Surrogate-model predictions

orthorhombic hafnium oxide (Pca21, no. 29), arsenic–silicon complex (AsHf–SiO) by estimated hybrid DFT (HSE06) (remark: shallow levels aren't counted) => (5+/3+) level relative to the valence band maximum 2.44 eV
2H-WSe2 (P63/mmc), Re on W's site next to Zn on W's site by ML-hybrid DFT (HSE06) => E_b for Re_W^• + Zn_W′ -> (Re_W–Zn_W)^× (positive = bound) 0.64 eV
rhombohedral yttrium oxyfluoride (R-3m, no. 166), arsenic diffusing interstitially, charge state +1 by ML-estimated DFT (r2SCAN) => migration barrier 1.45 eV
hexagonal boron nitride, titanium–zirconium complex (TiB–ZrB) by ML-hybrid DFT (HSE06) (remark: shallow levels aren't counted) => (0/-) level's depth below the conduction band minimum 1.14 eV
germanium, V_Ge-mediated Se_Ge diffusion, charge state 0 by ML-hybrid DFT (HSE06) => migration barrier 1.56 eV
theta-alumina, copper–tungsten complex (CuAl–WAl) by surrogate hybrid DFT (HSE06) (remark: shallow levels aren't counted) => (3+/2+) level relative to the valence band maximum 0.12 eV
HfZrO4 (Pc), Ge on Hf's site next to W on Hf's site, an ordered alloy by surrogate hybrid DFT (HSE06) (remark: shallow levels aren't counted) => (0/2-) level relative to the valence band maximum 4.22 eV
alpha-quartz SiO2 (P3221), Nb on Si's site next to interstitial Li by ML-estimated hybrid DFT (HSE06) => E_b for Nb_Si^• + Li_i^• -> (Nb_Si–Li_i)^•• (positive = bound) -0.93 eV
2H-molybdenum disulfide, oxygen–strontium complex (OS–SrMo) by ML-predicted hybrid DFT (HSE06) => E_b for Fermi level in the middle of the gap (positive = bound) 0.93 eV
gallium antimonide, beryllium diffusing interstitially, charge state +2 by ML-predicted DFT (r2SCAN) => migration barrier 0.4 eV
cubic carbon (Fd-3m, no. 227), chlorine-vacancy complex (ClC–VC) by ML-predicted hybrid DFT (HSE06) (remark: shallow levels aren't counted) => (0/-) level relative to the valence band maximum 3.4 eV
zinc-blende CdTe (F-43m), O on Te's site next to interstitial N by ML-estimated hybrid DFT (HSE06) (remark: shallow levels aren't counted) => (0/-) level relative to the valence band maximum 0.69 eV